Machine-learning estimates, not calculations

AlN (aluminum nitride), complex formed by Fe substituting for Al and the vanadium interstitial / estimated HSE06 hybrid DFT / complex binding energy (Fermi level at the conduction band minimum, energy released on pairing): 0.96 eV
α-alumina, (As_O–Be_Al) defect complex / ML-estimated HSE06 hybrid DFT / complex binding energy ((As_O-Be_Al)⁰ formed from As_O⁺ + Be_Al⁻, energy released on pairing): 1.46 eV
GaN (gallium nitride), (As_N–La_Ga) defect complex / estimated HSE06 hybrid DFT / complex binding energy ((As_N-La_Ga)²⁺ formed from As_N⁺ + La_Ga⁺, energy released on pairing): 0.36 eV
Si (silicon), (Ag_Si–Pt_Si) defect complex / surrogate HSE06 hybrid DFT / complex binding energy (Fermi level at the valence band maximum, energy released on pairing): 1.25 eV
diamond (carbon), (Ge_C–Liᵢ) defect complex / estimated HSE06 hybrid DFT / complex binding energy (neutral defects, energy released on pairing): 0.67 eV
monoclinic hafnium oxide, (V_Hf–V_Hf) defect complex / estimated HSE06 hybrid DFT / complex binding energy (Fermi level at the host's own trapped hole's level, energy released on pairing): -0.17 eV
baddeleyite (zirconia), (Cd_Zr–P_Zr) defect complex / surrogate HSE06 hybrid DFT / complex binding energy ((Cd_Zr-P_Zr)⁻ formed from Cd_Zr²⁻ + P_Zr⁺, energy released on pairing): 0.95 eV
4H-SiC in P63mc, Mg on Si's site next to W on Si's site / surrogate HSE06 hybrid DFT / complex binding energy ((Mg_Si-W_Si)⁺ formed from Mg_Si⁻ + W_Si²⁺, energy released on pairing): 1.29 eV
CuAu-I ordered In₀.₅Ga₀.₅As, (Be_Ga–Si_As) defect complex, alloy with ordered site occupancy / estimated HSE06 hybrid DFT / complex binding energy ((Be_Ga-Si_As)⁰ formed from Be_Ga⁻ + Si_As⁻ + 2 h⁺, energy released on pairing): -0.06 eV
GaAs (gallium arsenide), (Fᵢ–Nᵢ) defect complex / ML-estimated HSE06 hybrid DFT / complex binding energy ((Fᵢ-Nᵢ)⁰ formed from Fᵢ⁻ + Nᵢ⁺, energy released on pairing): 1.09 eV
zinc-blende Si₀.₅Ge₀.₅, complex formed by H substituting for Ge and vanadium substituting for Ge, alloy with ordered site occupancy / surrogate HSE06 hybrid DFT / complex binding energy (neutral defects, energy released on pairing): 1.54 eV
MgO (magnesium oxide), (C_Mg–N_O) defect complex / surrogate HSE06 hybrid DFT / complex binding energy ((C_Mg-N_O)⁺ formed from C_Mg²⁺ + N_O⁻, energy released on pairing): 3.42 eV
zinc-blende InP in F-43m, Re on In's site next to Sr on In's site / estimated HSE06 hybrid DFT / complex binding energy ((Re_In-Sr_In)⁰ formed from Re_In⁺ + Sr_In⁻, energy released on pairing): 0.49 eV
ZnO (zinc oxide), (As_Zn–Hᵢ) defect complex / ML-predicted HSE06 hybrid DFT / complex binding energy ((As_Zn-Hᵢ)⁰ formed from As_Zn⁺ + Hᵢ⁺ + 2 e⁻, energy released on pairing): 0.14 eV
rutile SnO2 in P42/mnm, F on O's site next to Se on O's site / ML-estimated HSE06 hybrid DFT / complex binding energy ((F_O-Se_O)⁵⁺ formed from F_O⁺ + Se_O⁴⁺, energy released on pairing): -0.92 eV
argutite (germanium dioxide), (Cu_Ge–Cuᵢ) defect complex / ML-predicted HSE06 hybrid DFT / complex binding energy ((Cu_Ge-Cuᵢ)⁺ formed from Cu_Ge⁻ + Cuᵢ²⁺, energy released on pairing): 2.12 eV
alpha-quartz silica, (Cd_Si–F_O) defect complex / ML-predicted HSE06 hybrid DFT / complex binding energy ((Cd_Si-F_O)⁰ formed from Cd_Si⁻ + F_O⁺, energy released on pairing): 2.85 eV
β-Ga2O3 in C2/m, interstitial Li next to interstitial N / ML-predicted HSE06 hybrid DFT / complex binding energy ((Liᵢ-Nᵢ)²⁺ formed from Liᵢ⁺ + Nᵢ⁺, energy released on pairing): -0.11 eV
GaSb (gallium antimonide), (F_Sb–Si_Sb) defect complex / estimated HSE06 hybrid DFT / complex binding energy ((F_Sb-Si_Sb)⁻ formed from F_Sb⁰ + Si_Sb⁻, energy released on pairing): 0.12 eV
c-boron nitride, (Ag_B–C_B) defect complex / ML-HSE06 hybrid DFT / complex binding energy (neutral defects, energy released on pairing): 5.21 eV
β-silicon nitride in P6₃/m, (O_N–Siᵢ) defect complex / surrogate HSE06 hybrid DFT / complex binding energy ((O_N-Siᵢ)⁺ formed from O_N⁺ + Siᵢ⁰, energy released on pairing): 1.79 eV
Ge (germanium), (Si_Ge–Zn_Ge) defect complex / ML-predicted HSE06 hybrid DFT / complex binding energy ((Si_Ge-Zn_Ge)²⁻ formed from Si_Ge⁰ + Zn_Ge²⁻, energy released on pairing): -0.05 eV